Estimates, from a fitted model

# ML-estimated formation enthalpy [eV atom⁻¹]; ML-estimated thermal conductivity λ [W/(m K)]
KTe3 = -0.48 1.0
monoclinic calcium orthoarsenate (Ca3(AsO4)2) (#14) = -2.62 2.8
Yb2SrCuO5 = -2.93 3.1
Sr3IrN3 = -0.73 2.4
NaNO4 = -0.73 1.8
cesium bromodichloride (CsBrCl2) = -1.27 0.48
Ce2MnAs3 = -1.27 2.5
SrCrSe4 = -0.98 1.2